Estimated by a model fitted to DFT

surrogate HSE06 predicts that the complex formed by a manganese substitutional on zirconium and a hydrogen interstitial in ordered Hf0.5Zr0.5O2 in Pc (alloy with ordered site occupancy) (remark: shallow levels aren't counted) has a (3-/4-) CTL above the VBM of 4.72 eV. surrogate HSE06 gives interstitial C next to interstitial H in anatase TiO2 in I41/amd a complex binding energy ((C_i-H_i)^{5+} formed from C_i^{4+} + H_i^{+}, isolated defects minus complex) of -0.09 eV.